{"compound": "glassy magnesium zirconium germanium oxynitride (Mg0.51Zr0.29Ge0.2O1.198N0.195)", "method": "ML-r²SCAN with HSE06's shift", "remark": "a learned potential made the glass; this method failed a lab check", "predicted E_Tauc [eV]": 4.2}
{"compound": "Fd-3m LuRh2(100) on R-3m GeSb2Te4(0001)", "method": "ML-r²SCAN+rVV10 with HSE06 band edges", "remark": "this method failed a lab check", "electron Schottky barrier [eV]": 0.2}
{"compound": "monoclinic Ta2O5 (100)/tetragonal SnO2 (100) interface", "method": "ML-r²SCAN+rVV10 with HSE06 band edges", "hole barrier from the film into the substrate [eV]": 0.3}
{"compound": "Ca3Ir7Zn2", "space_group": "R-3m", "method": "ML-DFT (r2SCAN)", "bulk elastic modulus [GPa]": 174}
{"compound": "(120)-oriented DyAlWO6 surface", "space_group": "Pna2_1", "method": "ML-r²SCAN+U", "remark": "4f levels left out", "ionization potential [eV]": 6.9}
{"compound": "P63/mmc Tm(0001) on R-3m Sb2Te3(0001)", "method": "ML-r²SCAN+rVV10 with HSE06 band edges", "remark": "this method failed a lab check; 4f levels left out", "electron Schottky barrier [eV]": -0.2}
{"compound": "Sc4GeTe2", "space_group": "R-3m", "method": "ML-DFT (r2SCAN)", "bulk elastic modulus [GPa]": 65}
{"compound": "film of bcc Ra (110) on tetragonal Ba2HfS4 (001), fit 2", "method": "ML-r²SCAN+rVV10 with HSE06 band edges", "remark": "this method failed a lab check", "electron Schottky barrier [eV]": -0.8}
{"compound": "BaSr2GaO4F", "space_group": "I4/mcm", "method": "ML-DFT (r2SCAN)", "remark": "without LO-TO splitting", "maximum zone-center phonon frequency (no LO-TO splitting) [1/cm]": 658}
{"compound": "V2MoNi9", "space_group": "R3m", "method": "ML-DFT (r2SCAN)", "shear modulus G [GPa]": 101}
{"compound": "Pd", "space_group": "Fm-3m", "system": "dilute Cu solute", "method": "ML-DFT (r2SCAN)", "solution energy E_sol (elemental solute reference) [eV]": -0.2}
{"compound": "cubic HfO2 (110)/rhombohedral ZnPtF6 (01-12)", "method": "ML-r²SCAN+rVV10", "remark": "this method failed a lab check", "work of interfacial separation [J/m^2]": 0.9}
{"compound": "VCo4Mo3P7", "space_group": "C2/m", "method": "ML-DFT (r2SCAN)", "unscreened plasma frequency [eV]": 2.2}
{"compound": "amorphous Si36Se52Te12", "method": "ML-hybrid DFT (HSE06)", "remark": "a learned potential made the glass", "predicted bandgap energy with band tails omitted [eV]": 2.6}
{"compound": "VPdIn6", "space_group": "P4/mmm", "method": "ML-DFT (r2SCAN)", "bulk elastic modulus [GPa]": 72}
{"compound": "K2CrTe4", "space_group": "Pnma", "system": "(010) surface, from the bulk band edges", "method": "ML-DFT (r2SCAN)", "ionization potential [eV]": 4.7}
{"compound": "glassy Si0.72Y0.28O1.86", "method": "an ML model of a learned potential", "density [g/cc]": 3.0}
{"compound": "BaV(PO4)2", "space_group": "C2/m", "method": "ML-r²SCAN+U", "effective hole mass [m0]": 8}
{"compound": "Tb2Ni2Cd", "space_group": "Cmmm", "system": "(201) surface", "method": "an ML model of the study of adsorption in HSE06 (starting from r²SCAN's structures)", "energy of nitrogen adsorption with the Heyd–Scuseria–Ernzerhof (HSE06) functional [eV]": -0.9}
{"compound": "a-HfO2 covered by crystalline Al3YC4", "method": "ML-DFT (r2SCAN)", "remark": "a learned potential made the glass", "work of adhesion W_ad for rigid separation [J/m^2]": 2.9}
{"compound": "Pt (111) on a MgO (001) (rock salt structure) substrate", "method": "ML-r²SCAN+rVV10", "remark": "this method failed a lab check", "work of separation (WoS) [J/m^2]": 1.0}
{"compound": "chalcopyrite CuBS2 (110)/monoclinic MnPS3 (001) interface", "method": "ML-r²SCAN+rVV10 with HSE06 band edges", "hole barrier from the film into the substrate [eV]": 0.8}
{"compound": "KSmCdS3", "space_group": "Cmcm", "method": "ML-hybrid DFT (HSE06)", "high-frequency dielectric constant ε_∞": 4.5}
{"compound": "Ba3LaTi4O12", "space_group": "P4/mmm", "method": "ML-r²SCAN+U", "enthalpy of formation [eV atom⁻¹]": -3.5}
{"compound": "amorphous Si57Be43 oxide", "method": "ML-r²SCAN+rVV10", "remark": "a learned potential made the glass", "Young's modulus E [GPa]": 72}
{"compound": "laurionite-type Pb(OH)I", "method": "ML-DFT (r2SCAN)", "high-frequency dielectric constant ε_∞": 5.3}
{"compound": "glassy Se0.55Ga0.26S0.19", "method": "an ML model of a learned potential", "density [g/cc]": 4.0}
{"compound": "Sr2ZnGeO5", "space_group": "Cmc2_1", "system": "Gd replacing Zn (GdZn)", "method": "ML-hybrid DFT (HSE06)", "remark": "further charges may be stable; 4f levels left out", "(+/0) defect level above the top of the valence band [eV]": 3.9}
{"compound": "Hg3PoTeMo3Se6", "space_group": "P-1", "system": "Hg diffusion via vacancies, ion charge: 1, path: the easiest", "method": "ML-HSE06 on a learned potential's paths", "migration barrier [eV]": 0.7}
{"compound": "bilayer TaCoTe4", "method": "ML-r²SCAN+rVV10", "remark": "this method failed a lab check", "interlayer separation energy [J/m^2]": 0.36}
{"compound": "Ba12I5F19", "space_group": "P-62m", "method": "ML-DFT (r2SCAN)", "average electron effective mass [m0]": 0.6}
{"compound": "ZnGa2S4", "space_group": "P-42m", "system": "Ga-on-Zn antisite defect (GaZn)", "method": "ML-hybrid DFT (HSE06)", "remark": "further charges may be stable", "(0/-) defect level above the top of the valence band [eV]": 3.0}